Surrogate-model predictions

crystal  functional  remark  work of separation [J/m²]
trigonal Pd3P2S8(0001)/rhombohedral NaYS2(0001) junction  ML-estimated r2SCAN+rVV10  -  0.26
Fm-3m BaO(100) on I-42d CuAlS2(110)  ML-estimated r2SCAN+rVV10  -  0.89
L12 NbIr3(111)/ilmenite-type CaSnO3(0001) junction  ML-estimated r2SCAN+rVV10  this method failed a lab check: work of separation  1.03
rhombohedral Ti8C5(0001)/MAX-phase Ti2GaN(0001) junction  ML-estimated r2SCAN+rVV10  -  5.96
hexagonal Mg(0001)/B2 TiTc(110) junction  ML-estimated r2SCAN+rVV10  -  2.6
anti-ThCr2Si2-type Gd2BiO2(001)/δ-ZnCl2(100) junction  ML-estimated r2SCAN+rVV10  this method failed a lab check: work of separation  2.1
rhombohedral Ni3S2(21-31)/C15 YRh2(111) junction  ML-estimated r2SCAN+rVV10  -  2.86
I4/mcm Nb5Si3(110) on Fm-3m Al(111)  ML-estimated r2SCAN+rVV10  -  3.26
orthorhombic CuSbS2(001)/tetragonal InGaAs2(001) [zincblende (100)] junction  ML-estimated r2SCAN+rVV10  -  0.62
Pnma PtGe(101) on P4/mmm NbIr(110)  ML-estimated r2SCAN+rVV10  -  3.97
orthorhombic PdSi(011)/trigonal CaZn2As2(0001) junction  ML-estimated r2SCAN+rVV10  this method failed a lab check: work of separation  1.26
P42/mnm MoO2(001) on Pm-3m Ca3PN(110)  ML-estimated r2SCAN+rVV10  this method failed a lab check: work of separation  1.77
cubic Fe(110)/orthorhombic FeAl3Si2(001) junction  ML-estimated r2SCAN+rVV10  -  3.72
cubic TiC(100)/rhombohedral Ti8C5(0001) junction  ML-estimated r2SCAN+rVV10  -  4.23
face-centered cubic Ni(111)/tetragonal Ti5Se4(110) junction  ML-estimated r2SCAN+rVV10  -  2.25
orthorhombic Nb3B4(001)/hexagonal Pd2Si(0001) junction  ML-estimated r2SCAN+rVV10  -  4.19